Estimated by a model fitted to DFT

| compound | method | remark | work of separation [J/m²] |
|---|---|---|---|
| Pnma Sr3SiO(010) on F-43m BeS(100) | ML-r2SCAN+rVV10 | - | 2.2 |
| Fm-3m Al(111) on Pnma YScO3(110) | ML-r2SCAN+rVV10 | this method failed a lab check: work of separation | 1.4 |
| P63/mmc Zr (10-11) deposited on P213 RhSi (111) | ML-r2SCAN+rVV10 | - | 4.6 |
| Pb (001)/wolframite-structured InTaO4 (010) | ML-r2SCAN+rVV10 | this method failed a lab check: a work of adhesion's change between two substrates | 0.6 |
| Fm-3m CaS (100) deposited on Fm-3m NaI (100) | ML-r2SCAN+rVV10 | - | 0.3 |
| Ni(111) on Zr-ended ZrB2(0001) (aluminium diboride structure) | ML-r2SCAN+rVV10 | this method has passed no lab check, and failed one on pairs that react | 5.1 |
| Pm-3n V3Sb (110) deposited on P4/mmm TiAlN2 (110) [rock salt (100)] | ML-r2SCAN+rVV10 | - | 3.5 |
| Pnma CoB (001) deposited on P-31m Ta2N (0001) | ML-r2SCAN+rVV10 | - | 6.9 |